Surrogate-model predictions

estimated HSE06 predicts that a K_i interstitial paired with an O interstitial in corundum (Al2O3) has an equilibrium binding energy at mid-gap of 1.05 eV.
surrogate HSE06 predicts that the P_O-V_O pair in polar orthorhombic HfO2 has a binding energy with the Fermi level at the conduction band's bottom of 0.33 eV.